Estimates, from a fitted model

For each compound: ML-estimated enthalpy of formation ΔH_f [eV/atom]; ML-estimated modulus of compression [GPa]
FeClS | -0.81 29.7
SrNi2B9 | -0.33 179
Rb2Na3O6 | -1.27 36.5
Y0.93B1.4Pt0.6 (#191) | -0.85 158
CuAsO | -0.64 64
Ba3AlTl2F11 | -3.55 45.1
Li2BeI4 | -1.12 14.8
InNi2P | -0.45 138
Ag3Si | 0.04 106
Na2CuO2 | -1.35 64
Ag6S25W8 | -0.50 63
NaSiAsO5 | -2.31 101
Co2SO2 | -1.10 110
Mn2Al | -0.20 150
RbYbSe2O6 (Pnma) | -1.96 36.5
V3Cu2 | 0.03 162